1. UIrGa in P-62m: ML-DFT-PBEsol predicted band gap 0.00 eV
2. Cr4InGeC2 in P6_3/mmc: ML-DFT (r2SCAN) intraband plasma frequency 2.52 eV
3. MgTe/CdMgTe (50% Cd) heterojunction, coherently strained to (110)-oriented CdSe0.5Te0.5: ML-HSE06 with spin–orbit coupling (remark: this method failed a lab check) valence band discontinuity ΔEv (positive if higher in MgTe) -0.43 eV
4. CsNO3 in Pnma, (100) surface, from the bulk band edges: ML-DFT (r2SCAN) VBM depth below vacuum 6.27 eV